| Formula | Symmetry | System | Method | Remark | Result |
|---|---|---|---|---|---|
| orthorhombic Ti3W | No. 63 | - | ML-r2SCAN meta-GGA | - | G-modulus 36.5 GPa |
| amorphous Si44Pa31Sc25 oxide | - | - | an ML model of a learned potential | - | mass per unit volume 3.67 g/cc |
| orthorhombic Sc5Sn | No. 65 | neutral missing tin atom, tin chemical potential at its upper limit | ML-r2SCAN meta-GGA | - | formation enthalpy 3.73 eV |
| I41/amd Mo2N(001) on Pnnm PtO2(010) | - | - | ML-r2SCAN+rVV10 | this method failed a lab check | work of separation 4.05 J/m2 |
| TiB on diamond(001) | - | - | ML-r2SCAN with HSE06 band edges | this method failed a lab check | n-type Schottky barrier height 3.86 eV |
| BaGaH5 | P63mc | (11-20) surface, from the bulk band edges | ML-r2SCAN meta-GGA | - | ionization potential 5.95 eV |
| Hf0.6Sc0.4O1.1N0.47/Si insulator-semiconductor interface | - | - | ML-r2SCAN with hybrid band edges | a learned potential made the glass; this method failed a lab check | Ec(Hf0.6Sc0.4O1.1N0.47) - Ec(Si) 1.05 eV |
| triclinic Cd5Sn15Bi12Br3Cl | No. 1 | T/K = 300 | ML-r2SCAN+rVV10 | - | isotope-pure lattice thermal conductivity (LTC) 0.52 W/m·K |